A fitted model's guesses for real and hypothetical materials (not first-principles results)

## barium lanthanum chromium oxide BaLa₂Cr₂O₇ (space group I4/mmm, no. 139)
ML-r²SCAN+U results
remark: without LO-TO splitting
highest Γ-point phonon frequency: 639 cm^-1

## Cs2MnTe2 (space group I4/mmm)
ML-r²SCAN+rVV10 results
electron effective mass m*: 1.50 m₀

## Nb-Ir-Zn compound NbIr₄Zn₃ (space group C2/m, no. 12)
ML-r²SCAN results
predicted band gap: 0.00 eV

## BaP₆O₁₂H₄ (space group Fmm2, no. 42)
ML-HSE06 results
predicted band gap: 6.59 eV

## Ta33Zn7 (space group P21/m)
ML-r²SCAN results
ΔE_f: 0.01 eV/atom

## gallium niobium oxide Ga₄Nb₂O₉ (space group P3̄c1, no. 165)
ML-r²SCAN+U results
mean linear CTE at 300 K: 7.7 10⁻⁶/K

## amorphous Ga₂₁Ge₂₂Sb₂₂Se₃₅ (at.%)
an ML model of a learned potential results
mass density ρ_m: 5.08 g cm⁻³

## AlGaP (Al content 37.5%)/Al₀.₅Ga₀.₅As₀.₄₃₇₅Sb₀.₅₆₂₅ interface on GaAs(110)
ML-HSE06 + spin-orbit coupling results
remark: this method failed a lab check
conduction band offset E_c(Al₀.₅Ga₀.₅As₀.₄₃₇₅Sb₀.₅₆₂₅) − E_c(Al₀.₃₇₅Ga₀.₆₂₅P): -0.01 eV

## Sn₄As₃ on diamond(110)
ML-r²SCAN with HSE06 band edges results
remark: this method failed a lab check
electron injection barrier: 4.14 eV

## Nb-Tc-Mn compound NbTcMn₃ (space group Cmcm, no. 63), (130) facet
ML-r²SCAN results
surface formation energy: 2.21 J/m²

## MgSb2F8 (space group Pmmm)
ML-HSE06 results
predicted band gap: 5.60 eV

## cerium tungsten oxide CeW₂O₈ (space group P2₁3, no. 198), one tungsten and one cerium atom with their lattice sites swapped, charge: 0
ML-r²SCAN results
defect formation energy E_form of a closely spaced antisite pair: 3.55 eV